ThNi2(10-11) (P6/mmm) contact on Si(111) (Fd-3m), coincidence cell 2 by ML-r2SCAN+rVV10 with HSE06 band edges (remark: this method failed a lab check) → electron barrier 0.46 eV
Ta2N(10-10) (P-31m) contact on MgSiN2(010) (Pna2_1) by ML-r2SCAN+rVV10 with HSE06 band edges (remark: this method failed a lab check) → electron barrier 2.76 eV